Throughout this document, values are a machine-learned model's estimates of what the named functional would produce, not calculations or measurements. Some random noise has been added.

With ML-estimated HSE06, the pair binding strength (energy by which the neutral pair lies below its separate neutral constituents) for C occupying one N site with Hf occupying one N site as its nearest neighbour in orthorhombic Si2N2O is about 1.95 eV.
The binding energy (cost of moving the two defects far apart, all species neutral) that ML-estimated HSE06 assigns to C at a site normally held by S in the first coordination shell of the Sr_W substitutional defect in monolayer WS2 is about 1.2 eV.
The ML-estimated HSE06 prediction for the pair stabilization energy (energy saved by combining two neutral defects into a neutral complex) of a vacancy left by a missing Mo atom and substitutional Sc on the Te site on neighbouring sites in monolayer MoTe2 is 3.00 eV.
Q: What is the ML-estimated HSE06 pair stabilization energy (energy saved by combining two neutral defects into a neutral complex) for the first-neighbour pair formed by the Si-on-O substitution and Nb substituting for Zn in ZnO (P63mc)? A: 2.6 eV.
Entry for a single B atom replacing Al and substitutional Li on the Al site on neighbouring sites in zinc-blende AlAs: ML-estimated HSE06 defect binding energy (pair and separate parts all uncharged, positive means bound) = 0.61 eV.
Property: binding energy (drop in energy from two distant neutral defects to one neutral pair); system: a single C atom replacing Te and an interstitial F atom in adjacent positions in the ZnTe (F-43m) lattice; ML-estimated HSE06 value: about 1.41 eV.
The ML-estimated HSE06 result for the neutral-state binding energy of the first-neighbour pair formed by an extra Pt atom between lattice sites and the Bi-on-N substitution in AlN (P63mc) is 1.8 eV.
For a pair of adjacent defects in orthorhombic Si2N2O comprising the Sc interstitial and one Te atom in place of a host O atom, the association energy (energy released on pairing, with all species neutral) expected from ML-estimated HSE06 is 0.3 eV.
The ML-estimated HSE06 pair binding energy (neutral charge states, negative if unbound) for TiO2 (I41/amd) containing the Li_i defect and Te substituting for O as nearest neighbours is -0.4 eV.
Our ML-estimated HSE06 estimate of the neutral-state binding energy for the Be_In substitutional defect and Te substituting for As side by side in In0.5Ga0.5As, with In and Ga in alternate (001) planes (the real alloy is mostly random) is about 1.47 eV.
The ML-estimated HSE06 data give the defect-pair binding energy (all species neutral, positive for attraction) for a single Fe atom replacing Ga adjacent to one Ta atom in place of a host Ga atom in GaAs as 0.8 eV.
The ML-estimated HSE06 result for the binding energy (energy released when two neutral defects form a neutral pair) of the nearest-neighbour pair of the Be_W substitutional defect and substitutional Bi on the S site in monolayer WS2 is 1.7 eV.
With exchange and correlation described by ML-estimated HSE06, the pair dissociation energy (energy needed to split the neutral pair into isolated neutral defects) for P substituting for O and Ge substituting for Be on neighbouring sites in wurtzite BeO is about 5.75 eV.
The short answer is that the ML-estimated HSE06 pair binding energy (neutral charge states, negative if unbound) for the 1NN complex of substitutional Si on the O site with Ca on the Ge sublattice in quartz-type GeO2 is 7.32 eV.
For a pair of adjacent defects in monolayer WS2 comprising a single Mn atom replacing W and the As-on-S substitution, ML-estimated HSE06 gives the neutral complex binding energy as about 1.3 eV.
